Learned estimates of DFT results for possibly hypothetical materials

We ran ML-r²SCAN on Li2GeTe3 in Cc and found that its maximum longitudinal piezoelectric voltage coefficient is 52 mV m/N.